Properties predicted by machine learning (not simulated directly).

1. orthorhombic Ru5Si3(100) deposited on rhombohedral Sb2TeSe2(0001): ML-r2SCAN+rVV10 (remark: this method failed a lab check) work of separation 1.93 J/m²
2. cubic Ir(110) deposited on tetragonal MoSi2(110): ML-r2SCAN+rVV10 (remark: this method failed a lab check) work of separation 5.60 J/m²
3. orthorhombic BaI2(101) deposited on tetragonal Cu2ZnGeSe4(001): ML-r2SCAN+rVV10 (remark: this method failed a lab check) work of separation 0.31 J/m²
4. F-43m HfPdSn(100) on Fm-3m MgO(100), fit 2: ML-r2SCAN+rVV10 (remark: this method failed a lab check) work of separation 0.74 J/m²
5. tetragonal WO3(001) deposited on hexagonal TaB2(0001), coincidence cell 2: ML-r2SCAN+rVV10 (remark: this method failed a lab check) work of separation 2.67 J/m²
6. B2 HoRh(110) deposited on trigonal Te(10-10): ML-r2SCAN+rVV10 (remark: this method failed a lab check) work of separation 2.08 J/m²
7. Pbcn V2C(110) on P63/m AcCl3(10-10): ML-r2SCAN+rVV10 (remark: this method failed a lab check) work of separation 1.00 J/m²
8. β-Mo2N(001) deposited on cubic LiCl(100): ML-r2SCAN+rVV10 (remark: this method failed a lab check) work of separation 0.67 J/m²
9. hexagonal SrAgP(0001) deposited on tetragonal CuInS2(101): ML-r2SCAN+rVV10 (remark: this method failed a lab check) work of separation 1.24 J/m²
10. Imma Zn2SnO4(101) [spinel (111)] on I4/mmm Ba2ZrO4(001), fit 2: ML-r2SCAN+rVV10 (remark: this method failed a lab check) work of separation 1.57 J/m²
11. body-centered tetragonal In(101) deposited on tetragonal Ba2HfS4(110): ML-r2SCAN+rVV10 (remark: this method failed a lab check) work of separation 0.57 J/m²
12. tetragonal FePd(100) deposited on orthorhombic AlTaO4(001): ML-r2SCAN+rVV10 (remark: this method failed a lab check) work of separation 1.47 J/m²
13. P42/mnm MgF2(101) on Cmce LaOS(110): ML-r2SCAN+rVV10 (remark: this method failed a lab check) work of separation 0.55 J/m²
14. orthorhombic Zn2SnO4(010) [spinel (110)] deposited on orthorhombic BaAg2(112): ML-r2SCAN+rVV10 (remark: this method failed a lab check) work of separation 2.27 J/m²
15. Fm-3m Au(111) on C2/m Ca3V2O8(201): ML-r2SCAN+rVV10 (remark: this method failed a lab check) work of separation 0.63 J/m²
16. hexagonal TiB2(10-12) deposited on cubic YPt3(100): ML-r2SCAN+rVV10 (remark: this method failed a lab check) work of separation 4.77 J/m²